Machine-learning estimates for possibly hypothetical materials (not calculations):

ML-r2SCAN run on ZnGa2C2 (space group P-4m2), (100) surface plane finished: ionization energy = 4.3 eV
ML-r2SCAN with HSE06 band edges run on Ba7Ti(BO3)6 (space group R-3), interstitial O (remark: further charges may be stable) finished: (+/0) CTL above the VBM = 0.7 eV
ML-BEEF-vdW, on RPBE's structures run on AgMgInTe3 (space group Cm), (010) surface plane finished: ΔE_OH* (BEEF-vdW) = 0.2 eV
ML-HSE06+SOC run on In0.1875Al0.125Ga0.6875As/In0.1875Al0.8125As0.375P0.3125Sb0.3125 heterojunction, coherently strained to (110)-oriented GaAs (remark: this method failed a lab check) finished: valence band lineup (In0.1875Al0.125Ga0.6875As measured from In0.1875Al0.8125As0.375P0.3125Sb0.3125) = -0.1 eV
ML-r2SCAN run on AlGeSbS (space group Pmmm) finished: bulk modulus = 54 GPa
ML-PBEsol run on DyZn3Pd (space group Amm2) finished: resistivity ρ at 300 K = 30 micro-ohm cm
ML-r2SCAN+rVV10 run on Te0.66Ti0.34O2 glass (remark: a learned potential made the glass) finished: formation energy = -1.8 eV atom⁻¹
an ML model of a dielectric-dependent hybrid+SOC run on Ba0.5Sr0.5Zr0.25Ti0.75O3/SrHfO3 heterojunction, coherently strained to (001)-oriented K0.5Ag0.5TaO3 (remark: this method failed a lab check) finished: conduction band lineup (SrHfO3 measured from Ba0.5Sr0.5Zr0.25Ti0.75O3) = 2.3 eV
ML-r2SCAN+U run on MgVO3 (space group Pnma), magnesium–vanadium anti-site defect pair, charge: 0 finished: swap energy ΔE_swap for two nearby atoms = 1.0 eV
ML-r2SCAN run on CaPdAu3 (space group Cmcm) finished: ΔE_f = -0.5 eV atom⁻¹
ML-r2SCAN+rVV10 run on K2W3O10 (space group C2/m) finished: G = 36 GPa
ML-r2SCAN run on Au7Ga5 (space group P-1), (110) surface plane finished: work function φ = 4.5 eV